Neural-network predictions for known or invented materials (not first-principles results).

Calculations on CaTi₃Co₄Te₃O₂₁ (space group P1̄) with ML-r²SCAN+U yield an average electron effective mass of 1.92 mₑ.
With ML-r²SCAN+rVV10, we obtain for K₂VAs₂ (space group Ibam) an average electron effective mass of 1.14 mₑ.
With ML-r²SCAN+rVV10, we obtain for Sc6Sn6Te2O21 (space group P4bm) an average electron effective mass of 1.20 mₑ.
Calculations on AgPtGaO₄ (space group C2/m) with ML-r²SCAN yield an average electron effective mass of 0.85 mₑ.
Calculations on Sr2Co2CO7 (space group Pmc21) with ML-r²SCAN yield an average electron effective mass of 7.5 mₑ.
With ML-r²SCAN, without spin-orbit coupling, over all directions, we obtain for Sr₂₃HgSb₈(BO₃)₈ (space group P3) an average electron effective mass of 0.56 mₑ.
Calculations on LiMgCr(PO₄)₂ (space group Cm) with ML-r²SCAN+U yield an average electron effective mass of 7.3 mₑ.
Calculations on CrSb2S8 (space group P-1) with ML-r²SCAN+rVV10 yield an average electron effective mass of 1.13 mₑ.
Calculations on SrBa₂AsF₈ (space group I4̄) with ML-r²SCAN+U yield an average electron effective mass of 10.8 mₑ.
With ML-r²SCAN, we obtain for NaAg₃Sc₄S₈ (space group C2) an average electron effective mass of 0.98 mₑ.
Calculations on NaGaO₂ (space group I4₁/amd) with ML-r²SCAN+rVV10 yield an average electron effective mass of 0.32 mₑ.
With ML-r²SCAN+rVV10, we obtain for SrSnI₄ (space group C2/m) an average electron effective mass of 0.46 mₑ.
Calculations on Sr2Cu5F14 (space group C2/c) with ML-r²SCAN yield an average electron effective mass of 25.2 mₑ.
Calculations on TmAgW₂O₈ (space group C2/m) with ML-r²SCAN yield an average electron effective mass of 2.56 mₑ.
With ML-r²SCAN+U, we obtain for Sr2PtHfO6 (space group Fm-3m) an average electron effective mass of 0.44 mₑ.
Calculations on BaCaMgSbAs (space group Cmc2₁) with ML-r²SCAN+rVV10 yield an average electron effective mass of 0.36 mₑ.
Calculations on K₂SrCaP₂ (space group P4̄m2) with ML-r²SCAN+rVV10 yield an average electron effective mass of 0.33 mₑ.
With ML-r²SCAN, we obtain for Sr₂NbN₃ (space group C2/c) an average electron effective mass of 1.10 mₑ.
With ML-r²SCAN, we obtain for K5TiVOF12 (space group Cm) an average electron effective mass of 39 mₑ.
Calculations on ZnHgGe₄Cl₁₂ (space group P1̄) with ML-r²SCAN+rVV10 yield an average electron effective mass of 1.21 mₑ.
Calculations on KYZn₄P₄ (space group P3̄m1) with ML-r²SCAN+rVV10 yield an average electron effective mass of 0.44 mₑ.
Calculations on MgSO3 (space group P21/c) with ML-r²SCAN yield an average electron effective mass of 2.40 mₑ.
Calculations on AgTeS₂F (space group P2₁/m) with ML-r²SCAN+rVV10 yield an average electron effective mass of 0.48 mₑ.
With ML-r²SCAN, we obtain for RbCrO₃Cl (space group Pnma) an average electron effective mass of 8.7 mₑ.